Surrogate-model predictions

SiC (P63mc), Cd(C) diffusing via V(C) in charge state -4, 4H
functional: ML-r2SCAN
long-range migration barrier: 4.2 eV